{"compound": "LiYZnAs2", "space_group": "P3m1", "system": "(0001) surface, from the bulk band edges", "method": "ML-r²SCAN+rVV10", "ionization energy [eV]": 3.69}
{"compound": "Cu2Mo3O8(TiO3)2(OH)2·4H2O", "space_group": "P-1", "method": "ML-HSE06", "predicted band gap [eV]": 3.94}
{"compound": "Pm-3m NdCd(110) on a R-3m KHoS2(10-14) substrate", "method": "ML-r²SCAN+rVV10", "remark": "this method failed a lab check", "work of separation [J/m²]": 0.85}
{"compound": "Al2O3 with a crystalline Rh3La overlayer", "method": "ML-r2SCAN", "remark": "a learned potential made the glass", "unrelaxed work of separation [J/m²]": 2.45}
{"compound": "Cu3NiSb3Pd2Rh3", "space_group": "F-43m", "method": "ML-r2SCAN", "bulk modulus [GPa]": 170}
{"compound": "CeTiO3Br", "space_group": "P42212", "method": "ML-r²SCAN+U", "predicted band gap [eV]": 1.11}
{"compound": "lanthanum aluminum chromium oxide (La8Al23CrO48)", "space_group": "P2", "method": "ML-r2SCAN", "bulk modulus [GPa]": 158}
{"compound": "cesium potassium tungsten fluoride (Cs2KWF6)", "space_group": "Fm-3m", "method": "ML-HSE06", "predicted band gap [eV]": 3.19}
{"compound": "amorphous Al54Sr34Si12 oxide", "method": "ML-r²SCAN+rVV10", "remark": "a learned potential made the glass", "formation energy [eV/atom]": -3.25}
{"compound": "K12Rb2Cu3Sb6Au5", "space_group": "P1", "method": "ML-r²SCAN, quasi-harmonic to first order", "mean linear thermal expansion at 300 K by r2SCAN [10⁻⁶/K]": 26.7}
{"compound": "Rh-doped Ru at 600 K", "method": "ML-r2SCAN", "free energy of segregation to grain boundaries [eV]": -0.19}
{"compound": "Li-Ga compound LiGa", "space_group": "Fd-3m", "system": "(110) slab", "method": "ML-PBEsol", "surface energy [J/m2]": 0.81}
{"compound": "Sb3Si4O10F2", "space_group": "C2/m", "method": "ML-r²SCAN+rVV10", "shear modulus [GPa]": 20.7}
{"compound": "La3ScFe2O9", "space_group": "P-3c1", "method": "ML-r2SCAN", "electronic permittivity": 5.54}
{"compound": "thallium beryllium tin telluride (Tl2BeSnTe4)", "space_group": "I-42m", "method": "ML-r²SCAN+rVV10", "mean electron effective mass [m_e]": 0.33}
{"compound": "magnesium cadmium oxide (MgCd7O8)", "space_group": "P3m1", "system": "F_O defect", "method": "ML-HSE06", "remark": "further charges may be stable", "transition level above valence band (+1/0) [eV]": 1.41}